Output of a DFT surrogate for possibly hypothetical materials:

We ran ML-r²SCAN on V2Ta6Hf [C2/m] and found that its 550 nm reflectance is 50.7 %.
We ran ML-r²SCAN on RuCoYP2 [I-4m2] and found that its 550 nm reflectance is 46.8 %.
When Al2Ni3Ge2 [Cmmm] is calculated with ML-r²SCAN, the 550 nm reflectance is 52.8 %.
When NiSc2Sb2 [P6_3mc] is calculated with ML-r²SCAN, the 550 nm reflectance is 45.6 %.
We ran ML-r²SCAN on Co2Fe9Ca4Cl3 [P2/m] and found that its 550 nm reflectance is 45.6 %.
We ran ML-r²SCAN on Pt8Sc5ZrYLa5 [Pbam] and found that its 550 nm reflectance is 54.6 %.
We ran ML-r²SCAN on Zn3Ni10 [P6_3/m] and found that its 550 nm reflectance is 65.2 %.
When Nb7Au [P4/mmm] is calculated with ML-r²SCAN, the 550 nm reflectance is 63.0 %.
We ran ML-r²SCAN on IrCo2Rh [I-4m2] and found that its 550 nm reflectance is 69.4 %.
When gadolinium monotelluride [Fm-3m] is calculated with ML-r2SCAN+rVV10, the 550 nm reflectance is 28.6 %.
We ran ML-r²SCAN on Sn3CuBi [Cmmm] and found that its 550 nm reflectance is 73.2 %.
When W3Ga2Ti [P4/mmm] is calculated with ML-r²SCAN, the 550 nm reflectance is 53.4 %.
We ran ML-r²SCAN on SnHf5La2Sb3 [I4/mmm] and found that its 550 nm reflectance is 42.7 %.
When In7La6 [R-3m] is calculated with ML-r²SCAN, the 550 nm reflectance is 62.5 %.
We ran ML-r²SCAN on Au2IrCo3Ti3Ta3 [P3] and found that its 550 nm reflectance is 52.9 %.
When Zr6Sn6As3Ir2Pt9 [P1] is calculated with ML-r²SCAN, the 550 nm reflectance is 49.6 %.
When Fe9Al4Ti6Mg8 [C2/m] is calculated with ML-r²SCAN, the 550 nm reflectance is 54.4 %.
When Pd4IrNi3Pt2 [P-4m2] is calculated with ML-r²SCAN, the 550 nm reflectance is 71.1 %.
When Sn3Ca8Sr3 [Immm] is calculated with ML-r²SCAN, the 550 nm reflectance is 48.2 %.
When SiSbP [P3m1] is calculated with ML-r2SCAN+rVV10, the 550 nm reflectance is 37.3 %.
We ran ML-r²SCAN on Y6Ru5Rh [Immm] and found that its 550 nm reflectance is 42.4 %.
When La10YCoGe2 [Cm] is calculated with ML-r²SCAN, the 550 nm reflectance is 60.4 %.
We ran ML-r²SCAN on Pt2ZrSi [Fm-3m] and found that its 550 nm reflectance is 45.0 %.
When Zn2Ir4TiGe [P4/mmm] is calculated with ML-r²SCAN, the 550 nm reflectance is 50.1 %.